Predictions of a model fitted to DFT for known or invented materials

At the ML-r2SCAN+rVV10 level, amorphous Co54Si40K6 oxide (remark: a learned potential made the glass) shows a Young's modulus (Y) of 63 GPa.
At the ML-r2SCAN with HSE06 band edges level, the Hf$_5$Ga$_3$–diamond(001) interface (remark: this method failed a lab check) shows a Φ$_{Bn}$ of 3.96 eV.
According to ML-DFT-r2SCAN, GeS (germanium monosulfide) [P$\bar{3}$c1, #165] has an ε$_{elec}$ from r2SCAN of 9.8.
According to ML-DFT-r2SCAN, Ge and Cu on each other's sites in Cu$_3$GeS$_4$ [I$\bar{4}$2m, #121] (charge: 0) has an energy cost of swapping two nearby atoms of 1.26 eV.